Rough figures, taken from calculations and perturbed at random

approximate hybrid DFT (HSE06) run on m-HfO2, Nb dopant on a Hf site paired with a Sc dopant on a Hf site (remark: the host may rearrange around Sc_Hf(+1)) finished: association energy (energy released on pairing) for Fermi level at the host's own trapped hole's level = 0.11 eV
approximate hybrid DFT (HSE06) run on c-In2O3, Si dopant on an In site paired with an In-site vacancy (remark: the host may rearrange around Si_In–v_In(+1)) finished: E(+1/-2) - E_VBM = 1.72 eV
approximate hybrid DFT (HSE06) run on diamond-cubic Ge (Fd-3m), vacancy paired with Li at an interstitial site (remark: the atom fills the vacancy) finished: association energy (energy released on pairing) for EF at midgap = 1.03 eV
approximate hybrid DFT (HSE06) run on wurtzite GaN (P6_3mc), As dopant on a N site paired with a C dopant on a N site finished: E(+3/+2) - E_VBM = 0.14 eV
approximate DFT (r2SCAN) run on rhombohedral YOF, Cr interstitial migration, triply positive, unpaired electrons: 3 (remark: r2SCAN's barrier changed by +0.56 eV from the smaller supercell to the larger, so it may not be converged in the cell's size; In r2SCAN the search met a form with two or more host atoms on other elements' sites, 2.6 eV under the path's top) finished: (0 0 1) in-plane migration barrier = 3.31 eV
approximate hybrid DFT (HSE06) run on monoclinic Hf1 O4 Zr1 (Pc), Al dopant on a Hf site paired with a W dopant on a Hf site, ordered arrangement of the alloy atoms finished: E_CBM - E(+1/0) = 2.43 eV
approximate hybrid DFT (HSE06) run on zinc-blende InP (F-43m), Sn on In's site next to Sn on In's site finished: association energy (energy released on pairing) for neutral pair from neutral constituents = -0.2 eV
approximate hybrid DFT (HSE06) run on fluorite-type CaF2, Pt interstitial migration, doubly positive finished: ΔEm for 3D migration = 1.62 eV
approximate hybrid DFT (HSE06) run on bixbyite Sc2O3, F dopant on an O site paired with a F dopant on an O site finished: E(-1/-2) - E_VBM = 5.5 eV
approximate hybrid DFT (HSE06) run on B4 ZnO, Cu dopant on a Zn site paired with a N dopant on an O site finished: association energy (energy released on pairing) for neutral pair from neutral constituents = 0.7 eV
approximate DFT (r2SCAN) run on rhombohedral LiTaO3, O-vacancy-assisted migration of O-site N, singly positive finished: (0 0 1) in-plane migration barrier = 1.76 eV
approximate hybrid DFT (HSE06) run on hafnon (HfSiO4), N dopant on an O site paired with Si on the Hf site (remark: N_O–Si_Hf(+4) may not be converged) finished: E(+4/+3) - E_VBM = 0.48 eV
approximate hybrid DFT (HSE06) run on α-quartz GeO2, P interstitial migration, singly negative (remark: In r2SCAN a form with the displaced host atom further from the guest, or the host further rearranged, lies up to 0.3 eV below the lowest compact form) finished: ΔEm for 3D migration = 2.18 eV
approximate hybrid DFT (HSE06) run on zircon-type ZrSiO4, Sb interstitial migration, triply positive finished: migration barrier along [0 0 1] = 1.48 eV
approximate DFT (r2SCAN) run on α-quartz SiO2, Al interstitial migration, triply positive finished: migration barrier along [0 0 1] = 0.13 eV
approximate hybrid DFT (HSE06) run on m-ZrO2, La dopant on a Zr site paired with an O-site vacancy finished: association energy (energy released on pairing) for (La_Zr–V_O)⁺¹ from La_Zr⁻¹ + V_O⁺² = 0.21 eV
approximate DFT (r2SCAN) run on ZnSe (F-43m), Pt migration by the interstitial mechanism, zinc-blende, charge 0 finished: ΔEm for 3D migration = 0.59 eV
approximate hybrid DFT (HSE06) run on BN (F-43m), interstitial H finished: E(+1/0) - E_VBM = 3.69 eV
approximate hybrid DFT (HSE06) run on cuprite Cu2O, copper divacancy (remark: the host may rearrange around v_Cu–v_Cu(-1)) finished: E(0/-1) - E_VBM = -0.19 eV
approximate hybrid DFT (HSE06) run on wurtzite AlN (P63mc), interstitial H next to interstitial N finished: association energy (energy released on pairing) for (H_i–N_i)⁰ from H_i⁺¹ + N_i⁻¹ = 2.2 eV
approximate hybrid DFT (HSE06) run on monoclinic Ga1 In1 O4 Zn1 (P2/m), Li dopant on a Zn site paired with a Ga-site vacancy, ordered arrangement of the alloy atoms (remark: the host may rearrange around Li_Zn–v_Ga(-1); Li_Zn–v_Ga can rearrange into a lower defect; the host may rearrange around v_Ga(0); v_Ga can rearrange into a lower defect) finished: association energy (energy released on pairing) for (Li_Zn–V_Ga)⁻¹ from Li_Zn⁻¹ + V_Ga⁰ = 0.63 eV
approximate hybrid DFT (HSE06) run on MgO (Fm-3m), Ni migration by the interstitial mechanism, rock-salt, charge +2, unpaired electrons: 2 finished: ΔEm for 3D migration = 0.28 eV
approximate hybrid DFT (HSE06) run on hexagonal La2O3, F dopant on an O site paired with an O-site vacancy finished: E_CBM - E(+3/+2) = 1.38 eV
approximate hybrid DFT (HSE06) run on alpha-Al2O3, La dopant on an Al site paired with an Y dopant on an Al site finished: association energy (energy released on pairing) for (La_Al–Y_Al)⁺¹ from La_Al⁺¹ + Y_Al⁰ = 0.77 eV
approximate hybrid DFT (HSE06) run on 4H-SiC, Si on the C site paired with O at an interstitial site finished: association energy (energy released on pairing) for (Si_C–O_i)⁰ from Si_C⁰ + O_i⁰ = 0.66 eV
approximate hybrid DFT (HSE06) run on 2H-WSe2, Re dopant on a W site paired with a Se-site vacancy (remark: the donor level of Re_W is probably too deep) finished: association energy (energy released on pairing) for EF at the VBM = 0.17 eV
approximate DFT (r2SCAN) run on zinc-blende BAs, Mn interstitial migration, net charge 0, unpaired electrons: 3 finished: ΔEm for 3D migration = 1.94 eV
approximate DFT (r2SCAN) run on β-Ga2O3, Ni interstitial migration, singly positive, unpaired electrons: 1 finished: migration barrier along [0 1 0] = 0.69 eV
approximate DFT (r2SCAN) run on zinc-blende ZnTe, Sn interstitial migration, doubly positive finished: ΔEm for 3D migration = 0.77 eV
approximate hybrid DFT (HSE06) run on zinc-blende GaAs, H at an interstitial site paired with H at an interstitial site finished: association energy (energy released on pairing) for EF at midgap = 2.03 eV
approximate DFT (r2SCAN) run on fcc Cu, Cu-vacancy-assisted migration of Cu-site Ni finished: ΔEm for 3D migration = 1.43 eV
approximate hybrid DFT (HSE06) run on beta-Si3N4 (P63/m), Mg on Si's site next to P on Si's site finished: association energy (energy released on pairing) for (Mg_Si–P_Si)⁺¹ from Mg_Si⁰ + P_Si⁺¹ = 0.62 eV